compound; symmetry; system; theory; remark; result
film of cubic GaSb(110) on hexagonal SrCuAs(10-10); -; -; ML-r2SCAN+rVV10 with HSE06 band edges; -; valence offset (film less substrate) -0.4 eV
Ca4P6O19; P-1; missing O atom; ML-HSE06; further charges may be stable; transition level above valence band (+1/0) 2.8 eV
CsCu3Se3; Pm-3n; neutral missing Se atom, under selenium-rich conditions; ML-r2SCAN+rVV10; -; defect formation energy 1.5 eV
CaLaB4; P6/mmm; -; ML-r²SCAN; -; resistivity at 300 K 35 μΩ cm
BeSiP2; Pca2_1; -; ML-HSE06; -; predicted band gap 1.9 eV
NbAl3 on Si(001); -; -; ML-r²SCAN; -; interface energy 1.3 J/m²
Pn-3m SiC2N4(100) on Fm-3m K2O(111); -; -; ML-r2SCAN+rVV10 with HSE06 band edges; -; valence offset (film less substrate) -2.5 eV
Cu2SiO3; P6_3/m; -; ML-r²SCAN; -; electronic permittivity by r2SCAN 4.2
Mg3ZnTe4; P-43m; interstitial H, in the growth that favours it most; ML-r2SCAN+rVV10 with HSE06 band edges; further charges may be stable; formation energy with Fermi level in mid gap 1.9 eV
Er7Cu5Te2Au4; C2/m; -; ML-r²SCAN; -; energy of formation -0.8 eV per atom
bcc Li(110) on top of hexagonal Nb4AlC3(0001); -; -; ML-r2SCAN+rVV10; this method failed a lab check; work of separation 2.1 J/m²
Ga4BiSb3 (0 1 0) surface; Pmn2_1; -; ML-r²SCAN; -; ionization potential 4.5 eV